ML-r2SCAN+rVV10 gives the (101) surface of Bi4In9Ga3S24 (Pm) an E_vac − E_VBM of 5.7 eV.
ML-r2SCAN+rVV10 gives chromium aluminum carbide (0001)/zinc oxide (0001)B, coincidence cell 2 (remark: this method failed a lab check) a work of separation W_sep of 3.5 J/m².